Output of a DFT surrogate for known or invented materials (not calculations).

compound & space group & system & functional & remark & result \\
\hline
Cr$_2$K$_2$O$_7$ & No. 15 & - & ML-DFT-HSE06 & - & estimated energy band gap 4.2 eV \\
Ru$_3$Cu$_2$Co$_4$Ca$_9$ & No. 47 & - & ML-DFT-r2SCAN & - & estimated energy band gap 0.0 eV \\
junction between In$_{0.4375}$Ga$_{0.5625}$As$_{0.1875}$P$_{0.8125}$ and In$_{0.0625}$Al$_{0.3125}$Ga$_{0.625}$As grown on GaAs(001) & - & - & ML-HSE06 + SOC & this method failed a lab check & valence band lineup (In$_{0.4375}$Ga$_{0.5625}$As$_{0.1875}$P$_{0.8125}$ measured from In$_{0.0625}$Al$_{0.3125}$Ga$_{0.625}$As) -0.2 eV \\
amorphous Ge46S31Ta23 & - & - & ML-r²SCAN+rVV10 & a learned potential made the glass & tensile modulus 72 GPa \\
ZnBi2TeO6 & R3 & O vacancy & ML-DD-RSH-CAM & further charges may be stable & (+/0) charge transition level above the VBM 2.2 eV \\
MgAu(110) [Pm-3m]/ScF$_3$(110) [Pm-3m] contact & - & - & ML-r²SCAN+rVV10 with HSE06 band edges & this method failed a lab check & n-type Schottky barrier 1.6 eV \\
ErSeO$_3$Cl & No. 62 & (101) surface plane, from the bulk band edges & ML-DFT-HSE06 & 4f levels left out & VBM depth below vacuum 8.7 eV \\
Ti2Ni2Pd & Immm & - & ML-DFT-r2SCAN & - & ħω_p 3.5 eV \\
Nb$_4$Pd$_3$Mg & No. 229 & - & ML-r²SCAN+rVV10 & - & compression modulus 176 GPa \\
amorphous Ni63B16Mg21 & - & - & ML-DFT-r2SCAN & a learned potential made the glass & formation energy E$_f$ -0.1 eV/atom \\
HfNa$_2$Cl$_6$ & No. 225 & - & ML-r²SCAN+rVV10 & - & compression modulus 21 GPa \\
Sn$_3$MoIn & No. 11 & - & ML-DFT-r2SCAN & - & ħω_p 3.1 eV \\
BiLa$_3$Te$_6$ & No. 148 & - & ML-r²SCAN+rVV10 & without LO-TO splitting & highest phonon wavenumber at q = 0 (without LO–TO splitting) 156 cm⁻¹ \\
non-crystalline Si-Al-O (cation ratio Si:Al = 92:8) & - & - & ML-DFT-r2SCAN & a learned potential made the glass & ε(0) 3.9 \\
non-crystalline Ti-Si-La-O (cation ratio Ti:Si:La = 84:13:3) & - & - & ML-DFT-r2SCAN & a learned potential made the glass & ε(0) 25 \\
non-crystalline IGZO (Zn:Ga:In = 41:37:22) & - & - & ML-r²SCAN+rVV10 & a learned potential made the glass & formation energy E$_f$ -1.8 eV/atom \\
non-crystalline Hf$_{23.3}$Al$_{16.9}$O$_{35.9}$N$_{23.9}$ & - & - & ML-r²SCAN with HSE06's shift & a learned potential made the glass; this method failed a lab check & estimated Tauc optical gap 3.7 eV \\
Nb$_3$Sn/diamond(001) & - & - & ML-DFT-r2SCAN & - & specific interface energy γ$_i$ 3.6 J m-2 \\
Pb$_8$ZrSi$_3$Se$_{24}$ & No. 5 & - & ML-r²SCAN+rVV10 & - & compression modulus 26 GPa \\
HfZrBi$_2$O$_7$ & No. 76 & - & ML-r²SCANh & without LO-TO splitting & highest phonon wavenumber at q = 0 (without LO–TO splitting) 799 cm⁻¹ \\
non-crystalline Te-Sb-As-Se (22 at.% Sb, 20 at.% As and 17 at.% Se, balance Te) & - & - & ML-r²SCAN+rVV10 & a learned potential made the glass & mass per unit volume 5.5 g cm⁻³ \\
P-4m2 Si3Ge(112) [diamond structure (110)] on P21/c Ca3WO6(010) & - & - & ML-r²SCAN+rVV10 with HSE06 band edges & - & valence band lineup (Si$_3$Ge measured from Ca$_3$WO$_6$) 4.0 eV \\
MgCe$_2$Si$_3$O$_{11}$ & No. 169 & (12-30) surface plane, from the bulk band edges & ML-DFT-r2SCAN & - & VBM depth below vacuum 7.6 eV \\
Sr2GaAlSe5 & Cmc21 & Pu on Sr's site, in the growth that favours it most & ML-r²SCAN+rVV10 with HSE06 band edges & further charges may be stable & formation energy (E$_F$ = E$_g$/2) 0.2 eV \\